Properties predicted by machine learning for real and hypothetical materials (not simulated directly):

formula; space group; method; remark; result
Li(110) on Li3PO4(010) (lithiophosphate structure); -; ML-r2SCAN+rVV10; this method failed a lab check; work of separation 0.51 J/m²
AlAr2BiSe7; P2_1/c, monoclinic; ML-r2SCAN+rVV10; -; bulk modulus 19.4 GPa
H8N8Ra2Zn7; Cmce, orthorhombic; ML-r2SCAN+rVV10; -; shear modulus 28.4 GPa
Co40Fe38Ta6Zr16 metallic glass; -; ML-r²SCAN; a learned potential made the glass; formation energy 0.01 eV/atom